Surrogate-model predictions

## tetragonal SrTiO3, S_O-V_Ti complex
ML-estimated HSE06 results
binding energy (positive if they attract) (S_O(0) + v_Ti(-4) → S_O–v_Ti(-4)): 0.87 eV

## alpha-GaN, F_N-C_i pair
estimated HSE06 results
charge-neutral pair binding energy: 2.46 eV